Estimates, from a fitted model

# ML-estimated fundamental band gap [electron-volts]; ML-estimated thermal conductivity [W m⁻¹ K⁻¹]; ML-estimated formation enthalpy [eV/atom]; ML-estimated atomic volume [Å^3]
AuRb2As2 | 1.2 0.78 -0.48 32.5
Ag0.5Rb0.5SbF6 | 3.5 0.83 -2.3 16.00
Zr0.2Ta1.8N3.03O0.12 | 1.7 6.0 -1.2 11.22
KYCdTe3 | 1.8 0.89 -1.2 34.1
tetragonal Sn0.94Sb0.06O2 (P4_2/mnm, #136) | 3.9 58 -2.0 11.89
Hg3Yb2Cs2Sb6S16 | 1.6 0.55 -0.73 26.3
tetragonal HgCs4I6 (P4/mnc, #128) | 3.3 0.342 -1.4 48.7
Ti2Nd2S9I | 1.3 1.07 -1.5 23.6